# Machine-learning estimates for known or invented materials

ML-r2SCAN+rVV10 run on Pb(111) on top of N-ended TaN(10−12) (tungsten carbide type) (remark: this method failed a lab check) finished: work of separation = 0.90 J/m2
ML-DFT-r2SCAN run on eta-carbide Mo3Co3C, Co–Mo antisite pair, charge: 0 finished: energy required to interchange two atoms on nearby lattice sites = 1.13 eV
ML-DFT-r2SCAN run on amorphous Co92Nb8 (remark: a learned potential made the glass) finished: mass density (ρ) = 8.93 g/cm^3
ML-r2SCAN with HSE06's shift run on amorphous Hf88Ba9Fe3 oxide (remark: a learned potential made the glass; this method failed a lab check) finished: estimated band gap energy by the Tauc method = 5.14 eV
ML-r2SCAN with HSE06 band edges run on 3C-SiC(110)–TaMoN interface (remark: this method failed a lab check) finished: barrier height Φ_Bn = 0.48 eV
ML-HSE06 on a learned potential's paths run on Cu3N (space group Pm-3m), Cu migration by the vacancy mechanism, charge: 1, path: the easiest finished: migration barrier E_m = 0.69 eV
ML-r2SCAN+U run on Mn13(As6O12)2(OH)14 (space group P-1) finished: rigidity modulus = 15.8 GPa
ML-DFT-r2SCAN run on CaTiIr2 (space group P4/mmm) finished: plasma frequency = 4.72 eV
ML-r2SCAN with HSE06 band edges run on Y2ReO5 (space group P4/n), interstitial O (O_i) (remark: further charges may be stable) finished: (0/−) defect level above the top of the valence band = 1.07 eV
ML-RPBE run on (10-1) Pd8AlTe2 surface (space group C2/m) finished: E_ads(S) from RPBE = -0.76 eV
ML-r2SCAN+rVV10 run on amorphous Te22.8Bi7.3Zr4.5O65.5 (remark: a learned potential made the glass) finished: Young's modulus of elasticity = 46.6 GPa
ML-DFT-r2SCAN run on amorphous Mg55Sb45 oxide (remark: a learned potential made the glass) finished: per-atom formation energy = -2.35 eV per atom